Estimates, from a fitted model

Columns: ML-estimated elastic constant C44 [gigapascals]; ML-estimated Debye temperature [K]; ML-estimated bulk modulus [GPa]; ML-estimated atomic volume [Å³ per atom]
Ru12Si5, 111 425 265 13.13
CaMg₃, 20.5 374 32.0 27.4
Co₁.₇Sn₀.₅Ge₀.₅, 76 368 175 13.05
Be₂MnO₄, 118 815 190 8.47
S₇Si₂Y₂ (Fm3̄m), 25.4 316 54 22.3
NaCdF₃ (Pm3̄m), 15.9 324 58 14.16
KAgS (P4/nmm), 15.1 230 33.7 24.1
Hf₀.₉₇Zr₀.₀₃V₂, 25.2 220 124 16.82